ML-r2SCAN predicts that an amorphous SiO₂–HfO₂ dielectric stack incorporating a layer of Al–Ga–O with cation fractions of 50% Al and 50% Ga (remark: a learned potential made the glass; this method failed a lab check; the HfO2 is largely crystalline) has a threshold voltage shift of 0.17 V. ML-HSE06 with spin–orbit coupling gives In0.75Ga0.25As/In0.5Al0.5As0.9375Sb0.0625 on InP(001) (remark: this method failed a lab check) an electron barrier from In₀.₇₅Ga₀.₂₅As into In₀.₅Al₀.₅As₀.₉₃₇₅Sb₀.₀₆₂₅ of 0.6 eV. ML-r²SCAN+rVV10 with HSE06 band edges gives the interface between indium (101) and β-gallia-structured gallium oxide (010) a Schottky barrier Φn of 1.0 eV. ML-r²SCAN+rVV10 with HSE06 band edges predicts that Nd on K's site in RbKZn2Sb2 (space group P-3m1) (remark: further charges may be stable; 4f levels left out) has a (0/-) charge transition level above the VBM of 1.3 eV.